These calculated values have been blurred a little, so none is exact

Compound	Space group	System	Method	Remark	Ε(-1/-2) measured down from the conduction band edge [eV]
2H-MoS2	P63/mmc	1NN complex of the F-on-S substitution with a single S vacancy	approximate HSE06	at or just beyond a band edge in HSE06	0.52